Estimates for ideal, clean interfaces

NiGe(101)/CoGa(110) by estimated r²SCAN+rVV10 -> W_sep 2.84 J/m^2
Al₃Sc(111) in contact with Sr-terminated SrMoO₃(001) (cubic perovskite type) by estimated r²SCAN+rVV10 (remark: this method has passed no lab check, and failed one on pairs that react) -> W_sep 1.04 J/m^2
Ag(001) in contact with Nb₂O₅(110) (B-type pentoxide type) by estimated r²SCAN+rVV10 (remark: this method failed a lab check: a work of adhesion's change between two substrates) -> W_sep 0.78 J/m^2
CuPd(110) in contact with MoN(101̄1) (δ-MoN type) by estimated r²SCAN+rVV10 (remark: this method has passed no lab check, and failed one on pairs that react) -> W_sep 3.17 J/m^2